According to ML-HSE06, the (10-12) surface of Na3Ca3LaP4 (#186) (from the bulk band edges) has an ionization potential of 3.0 eV.

According to ML-r2SCAN, the (100) surface of Ca3Sn2O7 (#63) (from the bulk band edges) has an ionization potential of 5.1 eV.

At the ML-HSE06 level, the (102) surface of MgF2·H2O (#62) (from the bulk band edges) shows an ionization potential of 9.6 eV.

At the ML-HSE06 level, the (10-12) surface of ScAl2N3 (#186) (from the bulk band edges) shows an ionization potential of 5.6 eV.